README: all listed values are machine-learned estimates of what the stated method would give and should not be cited as calculations or measurements. Some random noise has been added.

Going by estimated r2SCAN, the dopant segregation energy for an interstitial Li atom at the interface that SiGe(110) forms with Cu (fcc) (remark: an idealized interface) should be -0.9 eV.
The interface segregation energy (referenced to the dopant inside the semiconductor, negative if the best interface site attracts it) that estimated r2SCAN assigns to the Se_Si substitutional defect at the Cd (hcp)/Si(111) interface (remark: an idealized interface) is about -2.3 eV.
Question: For Ta5Si3 on Si(111) with B on a host lattice site at the interface (remark: an idealized interface), what is the dopant segregation energy (positive if the dopant prefers the semiconductor interior to every interface site) in estimated r2SCAN? Answer: -0.93 eV.
In the case of an extra Mn atom between lattice sites at the Pt/SiGe(110) interface (remark: an idealized interface), the best-site segregation energy (interface minus semiconductor interior) from estimated r2SCAN is -1.84 eV.
The estimated r2SCAN number for the interfacial segregation energy (energy at the preferred interface site, taking the semiconductor interior as zero) of the Ru_i defect where La5Si3 meets Si(001) (remark: an idealized interface) is -2.0 eV.
What does estimated r2SCAN give for the bulk-to-interface transfer energy (dopant energy at the best interface site minus that in the semiconductor) of a single Bi atom replacing Ge sitting between the amorphous Zr0.8Sc0.2O1.9 film and the Ge(001) surface (remark: an idealized interface; a learned potential made the glass)? about -0.1 eV.
[estimated r2SCAN] The solute segregation energy (energy with the dopant at its preferred interface site less that with it in the semiconductor) for Al on a host lattice site located at the Si(001)/amorphous Y0.8Sr0.2O1.4 boundary (remark: an idealized interface; a learned potential made the glass) is -0.9 eV.
[estimated r2SCAN] The best-site segregation energy (interface minus semiconductor interior) for S occupying one Si site where Pt2Ga3 meets Si(111) (remark: an idealized interface) is about -1.5 eV.
Property: segregation energy per atom (most stable interface position minus a position inside the semiconductor); system: the Pt_i defect at the junction of amorphous Zr0.8Sc0.2O1.9 and Ge(001) (remark: an idealized interface; a learned potential made the glass); estimated r2SCAN value: -0.11 eV.
The value we adopt for the estimated r2SCAN interface segregation energy of the W_i defect placed at the Cu-on-Ge(110) interface (remark: an idealized interface) is -2.6 eV.
This section concerns the Na_i defect at the Pb/Si(110) interface (remark: an idealized interface), whose best-site segregation energy in estimated r2SCAN is about -1.4 eV.
For an extra Zr atom between lattice sites at the interface between amorphous Y0.8Ta0.2O1.7 and SiGe3(001) (remark: an idealized interface; a learned potential made the glass), the segregation energy (dopant energy at the best interface site minus that inside the semiconductor) expected from estimated r2SCAN is about -5.5 eV.
In this work, the bulk-to-interface segregation energy for Zn on Si(111) with a single Co interstitial at the interface (remark: an idealized interface) at the estimated r2SCAN level is -1.6 eV.
For reference, the estimated r2SCAN dopant segregation energy for an interstitial Sc atom at the buried interface of ScGa2-covered SiGe(001) (remark: an idealized interface) is -2.43 eV.
